Estimates from a network trained on simulations for known or invented materials:

crystal; symmetry; case; functional; formation enthalpy [eV]
monoclinic CuZn₃Zr₄N₈; #8; neutral N vacancy defect, μ_N at the N-rich limit; ML-r²SCAN; -0.2
cubic Ga₇AlSb₈; #216; neutral Al vacancy defect, μ_Al at the Al-rich limit; ML-r2SCAN+rVV10; 2.4